Machine-learning estimates, not calculations

formula & theory & work of separation (WoS) [J/m2] \\
\hline
orthorhombic Sr2Nb2O7(010) on a rhombohedral RbNdO2(10-14) substrate & ML-predicted r2SCAN+rVV10 & 1 \\
trigonal Li2ZrF6(10-10) on an orthorhombic Rb2P3(001) substrate & ML-predicted r2SCAN+rVV10 & 0.23 \\
hexagonal AlN(10-10) on a tetragonal RbAlF4(100) substrate & ML-predicted r2SCAN+rVV10 & 1.2 \\
hcp Os(0001) on a cubic LaRu2(111) substrate & ML-predicted r2SCAN+rVV10 & 3.54 \\